Estimates for ideal, clean interfaces

estimated r2SCAN+rVV10 predicts that B35 CoSn (10$\bar{1}$0) on top of hexagonal close-packed Lu (10$\bar{1}$0) has a work of interfacial separation of 3.43 J m⁻². estimated r2SCAN+rVV10 predicts that orthorhombic ZrPtGe (001) on top of NaCl-type ThP (100) has a work of interfacial separation of 2.39 J m⁻². estimated r2SCAN+rVV10 gives a film of Ir (001) on HfC (001) (rock salt structure) (remark: this method has passed no lab check, and failed one on pairs that react) a work of separation (WoS) of 4.12 J m⁻². estimated r2SCAN+rVV10 predicts that hexagonal Pd$_{2}$Ge (11$\bar{2}$1) on top of hexagonal LaGa$_{2}$ (0001) has a work of interfacial separation of 2.75 J m⁻². estimated r2SCAN+rVV10 predicts that orthorhombic CoGe$_{2}$ (201) on top of tetragonal Hf$_{2}$Ge (211) has a work of interfacial separation of 3.04 J m⁻². estimated r2SCAN+rVV10 gives hexagonal TaSi$_{2}$ (10$\bar{1}$0) on top of tetragonal TiAl (001) a work of interfacial separation of 4.62 J m⁻². estimated r2SCAN+rVV10 gives Pbcn Mo2C(101) on R-3m PdCoO2(01-12) a work of interfacial separation of 2.97 J m⁻². estimated r2SCAN+rVV10 gives trigonal Ni$_{2}$In$_{3}$ (10$\bar{1}$0) on top of CaFe2O4-type SrY$_{2}$O$_{4}$ (100) (remark: this method failed a lab check: work of separation) a work of interfacial separation of 0.88 J m⁻². estimated r2SCAN+rVV10 gives L12 VRh$_{3}$ (110) on top of hexagonal NdGa$_{2}$ (0001) a work of interfacial separation of 4.2 J m⁻². estimated r2SCAN+rVV10 gives L12-ordered CuAu$_{3}$ (100) on top of orthorhombic CaAg (001) a work of interfacial separation of 2.56 J m⁻². estimated r2SCAN+rVV10 predicts that orthorhombic Cu$_{3}$Sn (021) on top of orthorhombic PtSi (101) has a work of interfacial separation of 2.46 J m⁻². estimated r2SCAN+rVV10 gives I-4 Zr3Te(101) on I4/mmm Pt2Si(112) a work of interfacial separation of 3.3 J m⁻². estimated r2SCAN+rVV10 predicts that tetragonal Pt$_{3}$Ge (101) on top of hexagonal WC (10$\bar{1}$0) has a work of interfacial separation of 3.49 J m⁻². estimated r2SCAN+rVV10 predicts that Cmcm ZrGe2(010) on P63/mcm Hf5Si3(10-10) has a work of interfacial separation of 4.21 J m⁻². estimated r2SCAN+rVV10 predicts that cubic TiW (111) [bcc (111)] on top of cubic NiAl (110) has a work of interfacial separation of 3.81 J m⁻². estimated r2SCAN+rVV10 gives P63mc AlN(11-20) on P21/c Sr2B2O5(101) a work of interfacial separation of 1.22 J m⁻². estimated r2SCAN+rVV10 gives trigonal BaSb$_{2}$O$_{6}$ (10$\bar{1}$2) on top of orthorhombic Bi$_{2}$SiO$_{5}$ (100) a work of interfacial separation of 1.67 J m⁻². estimated r2SCAN+rVV10 predicts that hexagonal C (0001) on top of monoclinic Nb$_{2}$Se (001) has a work of interfacial separation of 0.38 J m⁻². estimated r2SCAN+rVV10 predicts that hexagonal Ti$_{2}$InN (10$\bar{1}$0) on top of fluorite-type PtIn$_{2}$ (110) has a work of interfacial separation of 1.48 J m⁻². estimated r2SCAN+rVV10 gives P3121 BeF2(10-10) on Fmmm Cs2P3(001) a work of interfacial separation of 0.58 J m⁻². estimated r2SCAN+rVV10 predicts that face-centered cubic Rh (111) on top of trigonal CaMg$_{2}$N$_{2}$ (0001) (remark: this method failed a lab check: work of separation) has a work of interfacial separation of 1.92 J m⁻². estimated r2SCAN+rVV10 predicts that hexagonal YGa$_{2}$ (10$\bar{1}$1) on top of cubic SrHg (110) has a work of interfacial separation of 1.62 J m⁻². estimated r2SCAN+rVV10 predicts that cubic RhSi (111) on top of B32 LiGa (111) has a work of interfacial separation of 2.39 J m⁻². estimated r2SCAN+rVV10 gives monoclinic Pd$_{7}$Se$_{2}$ (100) on top of orthorhombic Cu$_{2}$GeTe$_{3}$ (121) a work of interfacial separation of 1.74 J m⁻².